Estimated by a model fitted to DFT

Within ML-r2SCAN+rVV10, Pa-3 SrN2O6(111) on R-3m Sb2Te2Se(0001) is found to have a work of separation of 0.2 J/m².
Within ML-r2SCAN+rVV10, MoP(10$\bar{1}$1) (P$\bar{6}$m2) covered by TaO$_2$(100) (P4$_2$/mnm) is found to have a work of separation of 1.79 J/m².
TiO$_2$(112) (I4$_1$/amd) covered by Rb$_3$AuO(110) (Pm$\bar{3}$m) was studied in ML-r2SCAN+rVV10, where its work of separation equals 0.67 J/m².
Within ML-r2SCAN+rVV10, Pm-3m CsCl(100) on R-3m LiRhO2(10-14) is found to have a work of separation of 0.64 J/m².
Cu$_2$O(110) (Pn$\bar{3}$m) covered by Si$_2$CN$_4$(100) (Aea2) was studied in ML-r2SCAN+rVV10, where its work of separation equals 1 J/m².
HfS$_2$(0001) (P$\bar{3}$m1) covered by Zr$_2$InN(10$\bar{1}$0) (P6$_3$/mmc) was studied in ML-r2SCAN+rVV10 (remark: this method failed a lab check: work of separation), where its work of separation equals 1.16 J/m².
Ag$_2$GeO$_3$(001) (P2$_1$2$_1$2$_1$) covered by Zr(0001) (P6$_3$/mmc) was studied in ML-r2SCAN+rVV10 (remark: this method failed a lab check: work of separation), where its work of separation equals 3.89 J/m².
ZnGeN$_2$(100) (Pna2$_1$) covered by Ca$_2$ZnN$_2$(110) (I4/mmm) was studied in ML-r2SCAN+rVV10, where its work of separation equals 1.6 J/m².
Y(0001) bonded to LaAlO$_3$(10$\bar{1}$0) was studied in ML-r2SCAN+rVV10 (remark: this method failed a lab check: a work of adhesion's change between two substrates), where its work of separation equals 1.91 J/m².
NbAs$_2$(20$\bar{1}$) (C2/m) covered by ScNi$_2$(111) (Fd$\bar{3}$m) was studied in ML-r2SCAN+rVV10, where its work of separation equals 3.14 J/m².
Ge(100) (Fd$\bar{3}$m) covered by Os(10$\bar{1}$0) (P6$_3$/mmc) was studied in ML-r2SCAN+rVV10 (remark: this method failed a lab check: work of separation), where its work of separation equals 3.44 J/m².
Within ML-r2SCAN+rVV10, LaCuOSe(101) (P4/nmm) covered by ZnS(100) (F$\bar{4}$3m) is found to have a work of separation of 0.99 J/m².
Cmcm HfSi2(001) on Pm-3m VTc(110) was studied in ML-r2SCAN+rVV10, where its work of separation equals 4.4 J/m².
HfMo$_2$(110) (Fd$\bar{3}$m) covered by Fe$_3$Si(110) (Fm$\bar{3}$m) was studied in ML-r2SCAN+rVV10, where its work of separation equals 4.35 J/m².
I4/mmm TiAl3(101) on I4/mmm Sr2TiO4(001) was studied in ML-r2SCAN+rVV10 (remark: this method failed a lab check: work of separation), where its work of separation equals 1.14 J/m².
CdSe(10$\bar{1}$0) (P6$_3$mc) covered by CaAgP(10$\bar{1}$0) (P$\bar{6}$2m) was studied in ML-r2SCAN+rVV10, where its work of separation equals 1.37 J/m².
Within ML-r2SCAN+rVV10, P6/mmm SrPd5(10-10) on Pnma Ni3B(010) is found to have a work of separation of 4.01 J/m².
Within ML-r2SCAN+rVV10, TiAl(110) (P4/mmm) covered by BaNbO$_3$(100) (Pm$\bar{3}$m) is found to have a work of separation of 2.64 J/m².
Within ML-r2SCAN+rVV10, Cu$_2$CdGeTe$_4$(110) (I$\bar{4}$2m) covered by InP(110) (F$\bar{4}$3m) is found to have a work of separation of 0.83 J/m².
Within ML-r2SCAN+rVV10, CoGa(111) (Pm$\bar{3}$m) covered by WTe$_2$(001) (Pmn2$_1$) is found to have a work of separation of 1.47 J/m².
LiI(100) (Fm$\bar{3}$m) covered by NdB$_6$(111) (Pm$\bar{3}$m) was studied in ML-r2SCAN+rVV10 (remark: this method failed a lab check: work of separation), where its work of separation equals 0.37 J/m².
Immm Rb2PtS2(001) on Fm-3m ZrO2(111) was studied in ML-r2SCAN+rVV10, where its work of separation equals 0.45 J/m².
Within ML-r2SCAN+rVV10, Ta$_2$Ni(101) (I4/mcm) covered by Ta$_2$Si(101) (I4/mcm) is found to have a work of separation of 6.58 J/m².
P6/mmm NbB2(0001) on R-3c LaAlO3(11-20) was studied in ML-r2SCAN+rVV10 (remark: this method failed a lab check: work of separation), where its work of separation equals 2.04 J/m².